# Values estimated by a neural network for known or invented materials

Within ML-DFT-r2SCAN, CoPt₆B₅ (space group Immm) is found to have a cohesive energy with spin-orbit coupling of 5.77 eV/atom.
Within ML-DFT-r2SCAN, Sr₄Au₃Ge (space group Immm) is found to have a cohesive energy with spin-orbit coupling of 3.45 eV/atom.
Within ML-DFT-r2SCAN, LiPd (space group Pm-3m) is found to have a cohesive energy with spin-orbit coupling of 3.27 eV/atom.
MnCuAg2Hg6B2Se12 (space group P1) was studied in ML-r²SCAN+rVV10, where its cohesive energy with spin-orbit coupling equals 2.79 eV/atom.
Within ML-r²SCAN+rVV10, Cs₂KAcBr₆ (space group P2₁/c) is found to have a cohesive energy with spin-orbit coupling of 3.57 eV/atom.
Within ML-DFT-r2SCAN, Sr₂InSi₂ (space group C2/m) is found to have a cohesive energy with spin-orbit coupling of 3.50 eV/atom.
Y3Mn2P4 (space group C2/m) was studied in ML-DFT-r2SCAN, where its cohesive energy with spin-orbit coupling equals 4.95 eV/atom.
Within ML-DFT-r2SCAN, Sr₃Ga₁₁Ir₆Pd₂Pt₁₈ (space group Pmm2) is found to have a cohesive energy with spin-orbit coupling of 4.98 eV/atom.
Within ML-DFT-r2SCAN, Ta₃W₃Ir₂ (space group R32) is found to have a cohesive energy with spin-orbit coupling of 7.63 eV/atom.
Within ML-DFT-r2SCAN, Y₇Zn₈AgRh₃ (space group C2/m) is found to have a cohesive energy with spin-orbit coupling of 3.61 eV/atom.
Within ML-DFT-r2SCAN, Pd₉In₂Pt (space group P3₁21) is found to have a cohesive energy with spin-orbit coupling of 4.21 eV/atom.
Within ML-r²SCAN+rVV10, Y₆SnAs₂Te₃ (space group C2/m) is found to have a cohesive energy with spin-orbit coupling of 5.10 eV/atom.
Ga7P2Bi3 (space group P2/m) was studied in ML-r²SCAN+rVV10, where its cohesive energy with spin-orbit coupling equals 2.84 eV/atom.
CrCo8Zn2 (space group P63/m) was studied in ML-DFT-r2SCAN, where its cohesive energy with spin-orbit coupling equals 3.89 eV/atom.
LaBi₂₆MnSe₁₈S₃ (space group R3) was studied in ML-r²SCAN+rVV10, where its cohesive energy with spin-orbit coupling equals 2.68 eV/atom.
Sb₂Te (space group P-3m1) was studied in ML-r²SCAN+rVV10, where its cohesive energy with spin-orbit coupling equals 2.60 eV/atom.